1. RhAlTe4 (P2/m): ML-r2SCAN+rVV10 C$_{11}$ 64 GPa
2. monoclinic ZnB₂Te₂Se₂ (#5): ML-r2SCAN+rVV10 C$_{11}$ 107 GPa